Machine-learning estimates (not calculations).

MgZnSe2 [R3m], (11-20) surface by ML-r²SCAN+rVV10 => VBM depth below vacuum 6.19 eV
HgPt35S36 [Pmmm], (011) surface plane by ML-DFT-r2SCAN => VBM depth below vacuum 5.64 eV